Estimates for ideal, clean interfaces

At the ML-r2SCAN+rVV10 level, Pm-3m AuZn(110) on I4/mcm Nb5Ge3(211) shows a work of interfacial separation of 2.84 J/m². At the ML-r2SCAN+rVV10 level, Pd<sub>3</sub>Te<sub>2</sub> (010) [Cmcm]/BaMoO<sub>4</sub> (112) [I4<sub>1</sub>/a] (remark: this method failed a lab check: work of separation) shows a work of interfacial separation of 0.63 J/m². According to ML-r2SCAN+rVV10, V<sub>2</sub>C (010) [Pbcn]/ThRh<sub>3</sub> (111) [Pm-3m] has a work of interfacial separation of 4.33 J/m². At the ML-r2SCAN+rVV10 level, P4mm PbTiO3(210) on F-43m ZnTe(100) shows a work of interfacial separation of 0.88 J/m². According to ML-r2SCAN+rVV10, MnP-structured PtSi (210) with an AgMg (110) overlayer (remark: this method has passed no lab check, and failed one on pairs that react) has a work of separation (WoS) of 2.14 J/m². At the ML-r2SCAN+rVV10 level, Sr(111) on Si-ended CoSi(111) (FeSi structure) (remark: this method has passed no lab check, and failed one on pairs that react) shows a work of separation (WoS) of 2.49 J/m². According to ML-r2SCAN+rVV10, TmIn<sub>3</sub> (110) [Pm-3m]/Ag<sub>2</sub>MoO<sub>4</sub> (110) [Fd-3m] (remark: this method failed a lab check: work of separation) has a work of interfacial separation of 2.37 J/m². At the ML-r2SCAN+rVV10 level, Pm-3m HoTl(111) on Cmcm ScGe2(010) shows a work of interfacial separation of 2.28 J/m². At the ML-r2SCAN+rVV10 level, HfH<sub>2</sub> (101) [I4/mmm]/CaTi<sub>2</sub>O<sub>4</sub> (001) [Cmcm] shows a work of interfacial separation of 1.89 J/m². At the ML-r2SCAN+rVV10 level, LaGaO<sub>3</sub> (001) [Pnma]/Sb<sub>2</sub>S<sub>3</sub> (100) [Pnma] shows a work of interfacial separation of 0.42 J/m². According to ML-r2SCAN+rVV10, W<sub>5</sub>Si<sub>3</sub> (100) [I4/mcm]/TaNi<sub>3</sub> (010) [Pmmn] has a work of interfacial separation of 4.27 J/m². At the ML-r2SCAN+rVV10 level, ZrMo<sub>2</sub> (110) [Fd-3m]/PdHg (110) [P4/mmm] shows a work of interfacial separation of 3.3 J/m². According to ML-r2SCAN+rVV10, Mo (110) [Im-3m]/GaN (11-20) [P6<sub>3</sub>mc] (remark: this method failed a lab check: work of separation) has a work of interfacial separation of 2.95 J/m². At the ML-r2SCAN+rVV10 level, Ir<sub>2</sub>Si (010) [Pnma]/ZrB<sub>2</sub> (10-11) [P6/mmm] shows a work of interfacial separation of 4.34 J/m². At the ML-r2SCAN+rVV10 level, P-62m TaN(10-10) on P-6m2 MoP(0001) shows a work of interfacial separation of 4.81 J/m². According to ML-r2SCAN+rVV10, ScGe (010) [Cmcm]/Th<sub>2</sub>N<sub>2</sub>Te (102) [I4/mmm] (remark: this method failed a lab check: work of separation) has a work of interfacial separation of 1.32 J/m². According to ML-r2SCAN+rVV10, Fm-3m KH(110) on R-3 MgPdF6(11-20) has a work of interfacial separation of 2.31 J/m². At the ML-r2SCAN+rVV10 level, Mo<sub>5</sub>Si<sub>3</sub> (110) [I4/mcm]/WSi<sub>2</sub> (001) [I4/mmm] shows a work of interfacial separation of 3.82 J/m². According to ML-r2SCAN+rVV10, Ca<sub>4</sub>Bi<sub>2</sub>O (001) [I4/mmm]/CsPbF<sub>3</sub> (110) [Pm-3m] has a work of interfacial separation of 0.61 J/m². According to ML-r2SCAN+rVV10, Hf<sub>5</sub>Si<sub>3</sub> (10-11) [P6<sub>3</sub>/mcm]/NaInSe<sub>2</sub> (10-14) [R-3m] (remark: this method failed a lab check: work of separation) has a work of interfacial separation of 1.92 J/m². According to ML-r2SCAN+rVV10, P-4m2 Ga2AsP(100) [zincblende (110)] on Pm-3m Ca3SnO(110) has a work of interfacial separation of 1.26 J/m². At the ML-r2SCAN+rVV10 level, CuPd(110) on TiSi2(010) (C54 structure) (remark: this method has passed no lab check, and failed one on pairs that react) shows a work of separation (WoS) of 3.65 J/m². At the ML-r2SCAN+rVV10 level, YScO<sub>3</sub> (001) [Pnma]/Si<sub>3</sub>Ge (112) [P-4m2] [diamond structure (110)] shows a work of interfacial separation of 1.82 J/m². According to ML-r2SCAN+rVV10, Hf (0001) [P6<sub>3</sub>/mmc]/In (101) [I4/mmm] has a work of interfacial separation of 2.78 J/m².